| Compound | Theory | Remark | E-modulus [GPa] |
|---|---|---|---|
| melt-quenched amorphous Nb–Ta–Si–Pb–O (11.9 at.% Nb, 8.5 at.% Ta, 8.5 at.% Si, 1.5 at.% Pb and 69.6 at.% O) | ML-r²SCAN+rVV10 | a learned potential made the glass | 66 |
| melt-quenched amorphous Sn–Mg–O (32 at.% Sn, 2 at.% Mg and 66 at.% O) | ML-r²SCAN+rVV10 | a learned potential made the glass | 129 |